These calculated values have been blurred a little, so none is exact

Compound, Symmetry, System, Method, Remark, Result
4H-silicon carbide, No. 186, defect pair of a scandium-on-silicon substitution and a scandium-on-silicon substitution, approximate HSE06, -, Eb (positive = bound) for (Sc_Si–Sc_Si)[0] formed from Sc_Si[0] + Sc_Si[0] 0.08 eV
α-alumina, -, defect pair of a zinc-on-aluminum substitution and a titanium-on-aluminum substitution, approximate HSE06, -, Eb (positive = bound) for (Ti_Al–Zn_Al)[-1] formed from Ti_Al[0] + Zn_Al[-1] 0.48 eV
HfO2, Pca21, Ti on Hf's site next to Zr on Hf's site, approximate HSE06, the host may rearrange around Ti_Hf(+2), Eb (positive = bound) for (Ti_Hf–Zr_Hf)[+2] formed from Ti_Hf[+2] + Zr_Hf[0] -0.18 eV